Estimates for ideal, clean interfaces

ML-estimated r2SCAN+rVV10 run on YGe3(010)/Pt(111) interface finished: work of separation = 4 J/m²